O3 Pt1 Sr1 (No. 63), (130) face by ML-DFT-r2SCAN → ionization energy 3.72 eV